{"formula": "amorphous SiO2/HfO2 with an oxide layer of 50% Lu and 50% Tl", "xc": "ML-r2SCAN", "remark": "a learned potential made the glass; this method failed a lab check; the HfO2 is largely crystalline", "threshold shift [V]": -0.742}
{"formula": "TaNi₂Sb₂", "sg": "Pnma", "case": "(111) slab", "xc": "ML-r2SCAN+rVV10", "work function [eV]": 4.56}
{"formula": "amorphous silicon potassium oxynitride (Si₀.₉₁K₀.₀₉O₀.₃₈₄N₀.₉₈₇)", "xc": "ML-r2SCAN+rVV10", "remark": "a learned potential made the glass", "density [g/cm³]": 2.87}
{"formula": "β-Ga₂O₃ (-201)–CuSe₂ interface", "xc": "ML-r2SCAN with HSE06 band edges", "remark": "this method failed a lab check", "electron barrier [eV]": 1.43}
{"formula": "SrAl₈Zn₃Pt₂", "sg": "Pbam", "xc": "ML-PBEsol", "shear modulus [GPa]": 56}
{"formula": "orthorhombic TiSi (001)/orthorhombic GeAsSe (001)", "xc": "ML-r2SCAN+rVV10 with HSE06 band edges", "remark": "this method failed a lab check", "electron barrier [eV]": 0.93}
{"formula": "CdZnTe₂ (110)–ZrGa₂ interface", "xc": "ML-r2SCAN", "interface energy [J/m²]": 0.83}
{"formula": "a-SiO₂/a-HfO₂ heterostructure with a ternary oxide interlayer of 75 cation% Ge and 25 cation% Na", "xc": "ML-r2SCAN", "remark": "a learned potential made the glass; this method failed a lab check; the HfO2 is largely crystalline", "threshold shift [V]": -0.555}